Estimates, from a fitted model

Columns: ML-estimated thermal conductivity k [W/m·K]; ML-estimated Debye temperature [K]; ML-estimated Young's modulus [GPa]; ML-estimated bulk modulus [GPa]
lead carbide (PbC) is 33 251 124 90
neodymium molybdenum oxide (Nd2Mo3O12) is 2.1 316 73 63
Nd3BW0.95Mo0.05O9 is 1.5 373 131 110
Ba2Ag2Ge2S7 is 0.63 225 47.6 37
YCaTeO is 10 270 90 68
P4B2Cu3 is 7.0 451 172 120
potassium gallium telluride (K3GaTe3) is 0.8 147 19.5 15
BiO is 17 191 76 72
Rb8GeS6 is 0.72 171 21.1 20
nickel fluoride (NiF) is 32 387 103 100
LuAs5O14 is 3.5 372 89 64
LiYTe2 is 1.7 213 51 33
Si2Te6Al3 is 2.0 194 36.6 26
ZrPtSb (F-43m) is 5.3 240 126 140
HfSO4 is 4.2 337 90 71
copper chromium tin sulfide (CuCr0.7Sn1.3S4) is 1.2 290 80 70
titanium yttrium cobalt antimonide (Ti0.94Y0.06CoSb) is 15 413 191 140
Al4Sb2O11 is 21 763 346 220
Li8Gd4Ge5O20 is 2.8 456 133 100
AgSbO2 is 1.3 208 45.3 42
Si6Lu2Er2Y2O21 (C2/m) is 4.4 501 179 160
Yb4MoS8 is 1.3 270 89 75
Ta0.9Zr0.1 intermetallic is 30 248 166 180
RbPr1.5Er4.5CI12 is 0.46 132 26.0 20